Estimates, from a fitted model

# ML-estimated volume per atom [Å³]; ML-estimated linear expansion coefficient [10⁻⁶ K⁻¹]; ML-estimated formation energy [eV/atom]
AlInO$_{3}$, 10.7 6.6 -2.7
Li$_{4}$Ce$_{2}$C$_{5}$O$_{15}$ (P2$_{1}$, no. 4), 10.9 15.8 -2.3
Sn$_{5}$Rh$_{6}$C$_{2}$, 16.0 10.4 -0.34
YbRh$_{3}$P$_{2}$, 14.6 10.8 -1.1
ZnCr$_{2}$Te$_{4}$, 26 10.2 -0.47
Ag3As3F22, 14.5 23.4 -1.8
Li3LaB2O6, 10.4 13.6 -2.9
K$_{9}$Mg$_{6}$C$_{8}$O$_{24}$F$_{5}$, 12.8 20.2 -2.4